Surrogate-model predictions

{"formula": "alpha-Al2O3", "sg": "R-3c", "case": "Fe substituting for Al paired with a Fe atom occupying an Al site", "xc": "estimated HSE06", "remark": "shallow levels aren't counted", "(+1/0) level measured from the valence band maximum [eV]": 1.07}
{"formula": "HfO2", "sg": "Pca21", "case": "substitutional Na on the Hf site paired with a single F atom replacing O at nearest-neighbour distance", "xc": "surrogate HSE06", "remark": "shallow levels aren't counted", "+1/0 ionization level above the VBM [eV]": 0.78}
{"formula": "bixbyite Y2O3", "case": "nearest-neighbor pair of a Ta_Y substitution and Cd at an Y site", "xc": "estimated HSE06", "remark": "shallow levels aren't counted", "-1/-2 thermodynamic level (from VBM) [eV]": 5.44}
{"formula": "wurtzite GaN", "case": "single F interstitial next to interstitial O", "xc": "estimated HSE06", "remark": "shallow levels aren't counted", "location of ε(-1/-3) above the valence band edge [eV]": 3.17}
{"formula": "fluorite CeO2", "case": "P-on-Ce substitution directly beside Hf at a site normally held by Ce", "xc": "ML-estimated HSE06", "remark": "shallow levels aren't counted", "transition level above valence band (+1/-1) [eV]": 3.04}
{"formula": "α-quartz SiO2", "case": "nearest-neighbour configuration of substitutional Sr on the Si site and Al at a site normally held by Si", "xc": "ML-estimated HSE06", "remark": "shallow levels aren't counted", "energy of the 0/-1 transition above the valence band top [eV]": 2.21}
{"formula": "zincite (ZnO)", "case": "nearest-neighbour configuration of the Ca-on-Zn substitution and the Fe_Zn substitutional defect", "xc": "ML-estimated HSE06", "remark": "shallow levels aren't counted", "+2/+1 level, VBM-referenced [eV]": 0.09}
{"formula": "monoclinic ZrO2", "case": "substitutional Lu on the Zr sublattice next to Mo substituting for Zr", "xc": "ML-HSE06", "remark": "shallow levels aren't counted", "transition level for -1/-2 relative to the VBM [eV]": 4.72}
{"formula": "rutile GeO2", "case": "magnesium replacing a germanium atom next to interstitial carbon", "xc": "ML-HSE06", "remark": "shallow levels aren't counted", "thermodynamic charge transition level (0/-1) from the valence band [eV]": 3.12}
{"formula": "wurtzite AlN", "sg": "P63mc", "case": "C on N's site next to interstitial vanadium (V, which isn't a vacancy)", "xc": "ML-predicted HSE06", "remark": "shallow levels aren't counted", "double donor level (2+/+) above E_v [eV]": 2.38}
{"formula": "rhombohedral perovskite LaAlO3", "case": "nitrogen at an oxygen site next to silicon on the aluminum site", "xc": "ML-HSE06", "remark": "shallow levels aren't counted", "transition level above valence band (+4/+2) [eV]": 1.06}
{"formula": "4H-SiC", "case": "O on Si's site next to Sn on Si's site", "xc": "ML-HSE06", "remark": "shallow levels aren't counted", "transition level above valence band (+1/0) [eV]": 1.1}
{"formula": "HfZrO4", "sg": "Pc", "case": "complex of Li in place of one Zr atom and Mg replacing a Zr atom, an ordered alloy", "xc": "estimated HSE06", "remark": "shallow levels aren't counted", "(+1/0) level measured from the valence band maximum [eV]": 0.66}
{"formula": "tetragonal SrTiO3", "sg": "I4/mcm", "case": "first-neighbour pair formed by substitutional Be on the Ti site and Nb occupying one Ti site", "xc": "ML-HSE06", "remark": "shallow levels aren't counted", "E(+1/-1) − E_VBM [eV]": 0.84}
{"formula": "bixbyite In2O3", "sg": "Ia-3", "case": "tin atom occupying an indium site paired with a Mn_i interstitial", "xc": "ML-estimated HSE06", "remark": "shallow levels aren't counted", "transition level above valence band (+4/+3) [eV]": 0.92}
{"formula": "diamond (C)", "case": "extra, interstitial O atom beside substitutional Mg on the C sublattice", "xc": "ML-predicted HSE06", "remark": "shallow levels aren't counted", "location of ε(+1/0) above the valence band edge [eV]": 1.21}